Approximate values from a learned model for possibly hypothetical materials:

1. CdSe/InAs on ZnTe(001): ML-HSE06 + SOC (remark: this method failed a lab check) ΔEv (CdSe relative to InAs) -0.78 eV
2. tetragonal yttrium disilicide (103)/platinum dioxide (110) contact: ML-r2SCAN+rVV10 with HSE06 band edges (remark: this method failed a lab check) n-type SBH 0.93 eV
3. indium phosphide/Hg0.1875Mg0.8125Se0.875Te0.125 heterojunction on a (001) MgSe substrate: ML-HSE06 + SOC (remark: this method failed a lab check) ΔEc (Hg0.1875Mg0.8125Se0.875Te0.125 relative to InP) 0.23 eV
4. SnFeAg2Se4 (Pmn21), (010) surface plane, from the bulk band edges: ML-r²SCAN ionization potential (IP) 5.11 eV
5. Sn2Te3 (R-3m), (01-12) surface plane: ML-RPBE DFT (RPBE) adsorption energy for H* 0.36 eV
6. Sn3Rh6MgSi (P-1): ML-r²SCAN predicted band gap 0.00 eV
7. Ba9Sr6P20Ru10 (Immm): ML-r²SCAN compression modulus 66 GPa
8. ZnMgSrF6 (P-31c), (0001) surface plane: ML-r²SCAN ionization potential (IP) 6.81 eV
9. niobium gallium carbide (P63/mmc): ML-r²SCAN (remark: without LO-TO splitting) highest Γ-point phonon frequency 633 cm-1
10. W2Ti13O32 (Fmmm), W-site Nb (Nb_W): ML-HSE (remark: further charges may be stable) ε(0/−) − Ev 0.47 eV
11. ordered LaIn0.75Ga0.25 (P4/mmm), (001) surface plane: ML-GGA-PBEsol E_vac − EF 3.63 eV
12. amorphous SiO2/HfO2 gate stack with 3.6×10¹⁴ cations/cm² in its 50% Ga–50% Rb oxide dipole layer: ML-r²SCAN (remark: a learned potential made the glass; this method failed a lab check; the HfO2 is largely crystalline) threshold voltage shift -1.015 V
13. Cu3YZr2O7 (Pmmm): ML-r2SCAN, quasi-harmonic to first order mean linear thermal expansion coefficient at room temperature from r2SCAN 4.3 ppm/K
14. 1L phosphorene in contact with osmium(10-10): ML-r2SCAN+rVV10 with HSE06 band edges (remark: this method failed a lab check) n-type SBH 0.59 eV
15. La4ZnCdSe8 (P-1): ML-r²SCAN (remark: without LO-TO splitting) highest Γ-point phonon frequency 223 cm-1
16. ErBi on Ga2AsP(110): ML-r2SCAN with HSE06 band edges (remark: this method failed a lab check; 4f levels left out) n-type SBH 1.02 eV
17. amorphous Ge34Se66: ML-r²SCAN (remark: a learned potential made the glass) total dielectric constant (electronic + ionic) 8.6
18. niobium iron antimonide (110)/TaVO5(100) heterojunction: ML-r2SCAN+rVV10 with HSE06 band edges ΔEv (NbFeSb relative to TaVO5) 2.83 eV
19. (SnO2)0.592(La2O3)0.246(Nb2O5)0.162 glass: ML-r2SCAN with HSE06's shift (remark: a learned potential made the glass; this method failed a lab check) predicted optical band gap (Tauc) 4.12 eV
20. Al43Te36Se21 glass (at.%): ML-r2SCAN+rVV10 (remark: a learned potential made the glass) mass density (ρ) 4.30 g/cc
21. TlLu3Se6 (R-3): ML-r²SCAN static εr 18.3
22. ZnPd5Ni2 (I4/mmm), (101) surface plane: ML-r²SCAN surface formation energy 1.73 J/m^2
23. Ba3LaTl3Zn4Hg3 (P3m1): ML-r²SCAN shear modulus of elasticity 19.1 GPa
24. Pb on F-terminated diamond(001): ML-r²SCAN interfacial energy γ -3.47 J/m^2
25. nickel monoboride/indium phosphide (100) contact: ML-r2SCAN with HSE06 band edges (remark: this method failed a lab check) n-type SBH 0.36 eV
26. cubic Laves phase Rh2Sr: ML-r²SCAN (remark: without LO-TO splitting) highest Γ-point phonon frequency 207 cm-1
27. nickel(001) on a zirconium carbide (001) (rock salt type) substrate: ML-r2SCAN+rVV10 (remark: this method failed a lab check) interfacial work of separation 3.31 J/m^2
28. NbHfO4 (C2/c): ML-r²SCAN formation energy per atom -3.27 eV/atom
29. Mg in Ag at 650 K: ML-r²SCAN Gibbs energy of GB segregation -0.13 eV
30. 1L MoSSe (Se side down) in contact with rhodium ditelluride: ML-r2SCAN+rVV10 ideal work of separation (unrelaxed) 0.32 J/m^2
31. In2AsP channel with an a-Pr0.7Hf0.3O1.41N0.16 dielectric: ML-r2SCAN with hybrid band edges (remark: a learned potential made the glass; this method failed a lab check; 4f levels left out) CBO (Pr0.7Hf0.3O1.41N0.16 relative to In2AsP) 2.68 eV
32. BiAgMgTe3 (P21/m): ML-r2SCAN+rVV10 compression modulus 37.4 GPa